These calculated values have been blurred a little, so none is exact.

Applied to a bilayer with SnS on top of MoSSe (remark: this method failed a lab check: barrier for holes), approximate r²SCAN+rVV10 with HSE06 band edges gives the hole barrier from the lower sheet into the upper as -0.1 eV.
In this work, the binding energy (positive if they attract) (v_C(+2) + v_Si(-1) → v_C–v_Si(+1)) for a carbon–silicon divacancy (V_C–V_Si) in 4H-SiC (remark: v_Si can rearrange into a lower defect) at the approximate HSE06 level is about 3.80 eV.
The approximate r²SCAN+rVV10 with HSE06 band edges result for the valence offset (film less substrate) of P-6m2 InSe(0001) on P-3m1 La2O3(0001) is 0.7 eV.
Within the approximate PBE0 approximation, the transition level above valence band (-2/-3) for an Al–Ti defect pair (Al_Si–Ti_Hf) in HfSiO₄ (I4₁/amd) takes the value 7.35 eV.
Next is Ag₄SiO₄(111)/SrMg₂N₂(10-11), where approximate r²SCAN+rVV10 puts the work of separation at 1.90 J/m².
With exchange and correlation described by approximate HSE06, the transition level above valence band (+2/+1) for an indium–phosphorus divacancy (V_In–V_P) in zinc-blende InP (F-43m) (remark: v_In–v_P(+2) can rearrange into a lower defect; at or just beyond a band edge in HSE06) is about 0.4 eV.
If you need the segregation energy per defect for a Σ = 3 (111) boundary in molybdenum with the atom at its spacious site removed, approximate r²SCAN (VASP, on a learned potential's structure, cutoff ev: 450, mesh ang: 32, semicore: True) gives about -2.92 eV.
The entry for interstitial Cl at the In₀.₅Al₀.₅As/In₀.₅Ga₀.₅As(001) interface (1.44·10¹⁴ at./cm²) records the approximate HSE06 partition energy (inside In0.5Al0.5As less inside In0.5Ga0.5As) as -0.25 eV.
The short answer is that the approximate r2SCAN migration barrier (in all three dimensions) for Ga-vacancy-assisted migration of Ga-site Sc in zinc-blende GaAs (charge state -3) is about 2.08 eV.
